Estimated by a model fitted to DFT

Task: estimate the ML-predicted HSE06 hybrid DFT result for C on Zr's site next to Zn on Zr's site in ZrSiO4 (space group I41/amd) (remark: shallow levels aren't counted).
Answer: transition level below conduction band (+1/0) 5.83 eV

Task: estimate the ML-predicted HSE06 hybrid DFT result for the N_O–Zn_Ge pair in α-quartz germania (space group P3₁21) (remark: shallow levels aren't counted).
Answer: transition level above valence band (+1/0) 2.21 eV